{"compound": "amorphous Sb71Te29", "method": "ML-r2SCAN with HSE06's shift", "remark": "a learned potential made the glass; this method failed a lab check", "estimated optical band gap (Tauc) [eV]": 0.27}
{"compound": "amorphous Sb57Bi16Se27", "method": "ML-r2SCAN with HSE06's shift", "remark": "a learned potential made the glass; this method failed a lab check", "estimated optical band gap (Tauc) [eV]": 0.37}
{"compound": "amorphous Al75Mg12Fe7Si6 oxide", "method": "ML-r2SCAN with HSE06's shift", "remark": "a learned potential made the glass; this method failed a lab check", "estimated optical band gap (Tauc) [eV]": 4.57}
{"compound": "amorphous Ta49La31Ti16Si4 oxide", "method": "ML-r2SCAN with HSE06's shift", "remark": "a learned potential made the glass; this method failed a lab check", "estimated optical band gap (Tauc) [eV]": 4.60}
{"compound": "a-P0.96Ba0.04O2.091N0.232", "method": "ML-r2SCAN with HSE06's shift", "remark": "a learned potential made the glass; this method failed a lab check", "estimated optical band gap (Tauc) [eV]": 6.60}
{"compound": "amorphous 80.2TiO2·11.4Na2O·4.8Bi2O3·3.6Nb2O5", "method": "ML-r2SCAN with HSE06's shift", "remark": "a learned potential made the glass; this method failed a lab check", "estimated optical band gap (Tauc) [eV]": 3.95}
{"compound": "amorphous 29.4Ta2O5·60.1SiO2·10.5Na2O", "method": "ML-r2SCAN with HSE06's shift", "remark": "a learned potential made the glass; this method failed a lab check", "estimated optical band gap (Tauc) [eV]": 5.05}
{"compound": "a-Si0.69Mg0.31O0.709N0.654", "method": "ML-r2SCAN with HSE06's shift", "remark": "a learned potential made the glass; this method failed a lab check", "estimated optical band gap (Tauc) [eV]": 5.07}
{"compound": "a-Si0.84Y0.16O1.78N0.094", "method": "ML-r2SCAN with HSE06's shift", "remark": "a learned potential made the glass; this method failed a lab check", "estimated optical band gap (Tauc) [eV]": 6.17}
{"compound": "amorphous 87SiO2·13TiO2", "method": "ML-r2SCAN with HSE06's shift", "remark": "a learned potential made the glass; this method failed a lab check", "estimated optical band gap (Tauc) [eV]": 5.14}
{"compound": "a-Ga3Ge30Se50S17", "method": "ML-r2SCAN with HSE06's shift", "remark": "a learned potential made the glass; this method failed a lab check", "estimated optical band gap (Tauc) [eV]": 1.66}
{"compound": "amorphous Si58Te35Cu7 oxynitride with 34% N", "method": "ML-r2SCAN with HSE06's shift", "remark": "a learned potential made the glass; this method failed a lab check", "estimated optical band gap (Tauc) [eV]": 3.17}
{"compound": "amorphous 71La2O3·29Ta2O5", "method": "ML-r2SCAN with HSE06's shift", "remark": "a learned potential made the glass; this method failed a lab check", "estimated optical band gap (Tauc) [eV]": 5.11}
{"compound": "amorphous 70.7SrO·22Y2O3·7.3HfO2", "method": "ML-r2SCAN with HSE06's shift", "remark": "a learned potential made the glass; this method failed a lab check", "estimated optical band gap (Tauc) [eV]": 4.46}
{"compound": "amorphous 46.9La2O3·20.4Al2O3·23ZrO2·9.7Lu2O3", "method": "ML-r2SCAN with HSE06's shift", "remark": "a learned potential made the glass; this method failed a lab check", "estimated optical band gap (Tauc) [eV]": 5.31}
{"compound": "a-Si0.82Ca0.18O1.369N0.301", "method": "ML-r2SCAN with HSE06's shift", "remark": "a learned potential made the glass; this method failed a lab check", "estimated optical band gap (Tauc) [eV]": 5.83}